ML-DFT-r2SCAN predicts that BaAgCuSiSe4 (I-4) has an electronic permittivity by r2SCAN of 7.02.

ML-DFT-r2SCAN predicts that Rb6HgS4 (P63mc) has an electronic permittivity by r2SCAN of 3.63.

ML-DFT-r2SCAN gives Sc₂CaSe₄ (Pnma) an electronic permittivity by r2SCAN of 7.61.

ML-DFT-HSE06 gives ScAcO₃ (Pnma) an electronic permittivity of 4.24.

ML-DFT-r2SCAN gives AgYSrS₃ (Cmcm) an electronic permittivity of 5.85.

ML-DFT-r2SCAN gives Th₂CaB₂O₈ (Pnnm) an electronic permittivity of 3.80.

ML-DFT-r2SCAN gives Cs₅Te₃ (I4/m) an electronic permittivity by r2SCAN of 4.16.

ML-PBEsol+U gives FePaP₂O₈ (P-1) an electronic permittivity of 3.57.

ML-DFT-r2SCAN predicts that K2B4O7 (I41cd) has an electronic permittivity by r2SCAN of 2.37.

ML-DFT-HSE06 gives AlCuPO₄ (I-4) an electronic permittivity of 2.64.

ML-DFT-HSE06 predicts that BaNa₂GeTe₄ (I-42m) has an electronic permittivity of 6.44.

ML-DFT-HSE06 predicts that CaPbC₂O₆ (R-3) has an electronic permittivity of 3.10.

ML-DFT-HSE06 gives HfRhAg₃O₅ (P-1) an electronic permittivity of 5.73.

ML-DFT-r2SCAN gives GeNb2Mo2S8 (P21/c) an electronic permittivity by r2SCAN of 13.7.

ML-DFT-HSE06 predicts that SrHf₄P₆O₂₄ (R-3) has an electronic permittivity of 2.72.

ML-DFT-r2SCAN gives B₂C₃N₆ (Fddd) an electronic permittivity by r2SCAN of 3.30.

ML-DFT-r2SCAN gives Cd₃SeS₂ (Cc) an electronic permittivity by r2SCAN of 5.86.

ML-DFT-HSE06 predicts that RbSi₃SnF₁₇ (Fdd2) has an electronic permittivity of 1.86.

ML-DFT-HSE06 gives TiV2Se4 (Fdd2) an electronic permittivity of 12.2.

ML-DFT-HSE06 predicts that CuSCN (copper(I) thiocyanate) (R3m) has an electronic permittivity of 3.94.

ML-DFT-r2SCAN gives RhLa₆Ge₂S₁₄ (R-3) an electronic permittivity by r2SCAN of 7.22.

ML-r2SCAN and HSE06 gives SrCu(SO3)2 (C2/c) an electronic permittivity of 2.91.

ML-DFT-r2SCAN gives Rb3GaSb2Te2Se4 (C2/m) an electronic permittivity of 7.30.

ML-DFT-HSE06 gives post-perovskite PtCaO₃ an electronic permittivity of 5.66.

ML-DFT-r2SCAN gives CaAgW2O8 (P-1) an electronic permittivity by r2SCAN of 6.43.

ML-DFT-r2SCAN predicts that Pd₂Ga₂O₇ (Fd-3m) has an electronic permittivity by r2SCAN of 8.1.

ML-r2SCAN and HSE06 predicts that SrCuSe₂O₆ (C2/c) has an electronic permittivity of 3.20.

ML-DFT-HSE06 gives KMgNO₄·6H₂O (Pmn2₁) an electronic permittivity of 2.15.

ML-DFT-r2SCAN gives Zr₃Gd₄O₁₂ (P-1) an electronic permittivity of 4.36.

ML-DFT-HSE06 gives Zn₈GeC₃S₁₆ (P-1) an electronic permittivity of 4.92.

ML-DFT-r2SCAN predicts that CrSnGePdS₆ (P-42m) has an electronic permittivity by r2SCAN of 8.4.

ML-r2SCAN and r2SCAN+rVV10 predicts that BeCdTe₂Mo₃S₃ (P-4m2) has an electronic permittivity of 11.6.